These calculated values have been blurred a little, so none is exact

Within approximate HSE06 hybrid DFT, interstitial H next to interstitial N in 4H-SiC in P63mc (remark: N_i can rearrange into a lower defect) is found to have a complex binding energy (isolated defects minus complex) for (H_i–N_i)^1+ formed from H_i^1+ + N_i^0 of 2.21 eV.

Within approximate HSE06 hybrid DFT, a Lu–Mg defect pair (Lu_Hf–Mg_Hf) in m-hafnium oxide (remark: the host may rearrange around Lu_Hf–Mg_Hf(+2); the host may rearrange around Mg_Hf(+1)) is found to have a complex binding energy (isolated defects minus complex) for (Lu_Hf–Mg_Hf)^2+ formed from Lu_Hf^1+ + Mg_Hf^1+ of 0.65 eV.

A N–Si defect pair (N_O–Si_Al) in theta-alumina was studied in approximate HSE06 hybrid DFT, where its complex binding energy (isolated defects minus complex) for (N_O–Si_Al)^2+ formed from N_O^1+ + Si_Al^1+ equals -0.11 eV.

Within approximate HSE06 hybrid DFT, a B–Ge defect pair (B_Ga–Ge_Ga) in wurtzite gallium nitride in #186 is found to have a complex binding energy (isolated defects minus complex) for (B_Ga–Ge_Ga)^1+ formed from B_Ga^0 + Ge_Ga^1+ of -0.07 eV.